Estimates, from a fitted model

For each compound: ML-estimated a-axis length [Å]; ML-estimated room-temperature thermal conductivity [W m⁻¹ K⁻¹]; ML-estimated Debye temperature [K]; ML-estimated heat of formation [eV atom⁻¹]
AuMgNi2 (Fm-3m, cubic): 5.375 60 288 -0.22
MgP2 (I4122): 7.30 7.0 397 -0.51
AlNiNd3S7 (P6_3, hexagonal): 9.85 1.2 300 -1.9
Pr6Na2BaSi3B6O26 (P6mm, hexagonal): 10.16 1.7 498 -3.3
ErFeNi4 (F-43m): 6.070 23 344 -0.31
PbMo0.91W0.09O4 (I4_1/a, tetragonal): 5.498 1.6 242 -1.8
CoTa (Pm-3m, cubic): 3.177 29 312 -0.23
Li0.8Rb0.2MnGaF6 (P321, trigonal): 7.58 2.1 389 -3.0